{"compound": "GdRh3", "space_group": "#194", "method": "ML-r²SCAN", "shear modulus [GPa]": 58}
{"compound": "tetragonal W2B (001)/tetragonal Hg2GeSe4 (001) stack", "method": "ML-r2SCAN+rVV10", "remark": "this method failed a lab check", "work of separation [J/m²]": 2.85}
{"compound": "Ca3Mg3Ge4Au8(201) surface", "space_group": "#8", "method": "ML-r²SCAN", "work function [eV]": 3.86}
{"compound": "amorphous Co67Ti19W11Ga3", "method": "ML-r²SCAN", "remark": "a learned potential made the glass", "density [g/cm³]": 9.52}